{"formula": "CsBS2", "sg": "No. 71", "xc": "ML-r2SCAN meta-GGA", "electronic dielectric permittivity ε_el (r2SCAN meta-GGA)": 3.17}
{"formula": "Er(10-10) on a trigonal SiO2(10-10) substrate", "xc": "ML-r2SCAN+rVV10 with HSE06 band edges", "remark": "this method failed a lab check; 4f levels left out", "Schottky barrier Φ_n [eV]": 2.35}
{"formula": "crystalline HfPtC2/HfO2 interface", "xc": "ML-r2SCAN meta-GGA", "remark": "a learned potential made the glass; this method failed a lab check", "effective metal work function [eV]": 4.35}
{"formula": "Ba8P5H", "sg": "No. 82", "xc": "ML-r2SCAN+rVV10", "formation energy per atom [eV per atom]": -1.22}